Machine-learning estimates, not calculations

{"compound": "zinc-blende ZnS", "space_group": "F-43m", "system": "Cu(i)-Fe(i) complex", "method": "ML-estimated DFT-HSE06", "binding energy (energy cost of separating the pair) for EF at the VBM [eV]": -1.02}
{"compound": "CaF2", "space_group": "Fm-3m", "system": "Ge on Ca's site next to Si on F's site", "method": "ML-DFT-HSE06", "remark": "shallow levels aren't counted", "(+3/+1) transition level above the valence band [eV]": 3.83}
{"compound": "wurtzite aluminium nitride", "system": "migration of the I(N)–V(N) pair, q=+1", "method": "ML-DFT-HSE06", "migration barrier [eV]": 5.07}
{"compound": "garnet Y3Al5O12", "system": "Nb diffusing interstitially, q=+5", "method": "ML-estimated DFT-HSE06", "migration barrier [eV]": 1.79}
{"compound": "4H-SiC", "space_group": "P63mc", "system": "Pd on C's site next to interstitial Li", "method": "ML-predicted DFT-HSE06", "binding energy (energy cost of separating the pair) for EF at the VBM [eV]": -0.27}
{"compound": "m-zirconium oxide", "system": "Ba(Zr)-Ga(Zr) complex", "method": "ML-estimated DFT-HSE06", "binding energy (energy cost of separating the pair) for neutral pair from neutral constituents [eV]": 1.72}
{"compound": "beta-trisilicon tetranitride", "system": "Sn(Si)-Fe(i) complex", "method": "ML-predicted DFT-HSE06", "binding energy (energy cost of separating the pair) for (Sn(Si)–Fe(i))[−2] from Sn(Si)[−2] + Fe(i)[0] [eV]": 0.67}
{"compound": "wurtzite gallium(III) nitride", "space_group": "P6_3mc", "system": "B(Ga)-Cu(i) complex", "method": "ML-predicted DFT-HSE06", "remark": "shallow levels aren't counted", "(+2/+1) double donor level above the valence band [eV]": 0.81}
{"compound": "ferroelectric orthorhombic hafnium dioxide", "system": "Al(Hf)-Hf(i) complex", "method": "estimated DFT-HSE06", "binding energy (energy cost of separating the pair) for (Al(Hf)–Hf(i))[−5] from Al(Hf)[−1] + Hf(i)[−3] + e⁻ [eV]": 0.27}
{"compound": "rhombohedral lanthanum aluminum oxide", "system": "Au diffusing interstitially, q=-1", "method": "estimated DFT-r2SCAN", "migration barrier [eV]": 1.13}
{"compound": "rutile germanium oxide", "space_group": "P4_2/mnm", "system": "Fe(Ge)-Te(O) complex", "method": "ML-estimated DFT-HSE06", "remark": "shallow levels aren't counted", "(+1/0) donor level below the conduction band [eV]": 2.11}
{"compound": "bixbyite indium sesquioxide", "system": "N diffusing interstitially, q=-1", "method": "ML-DFT-HSE06", "migration barrier [eV]": 1.88}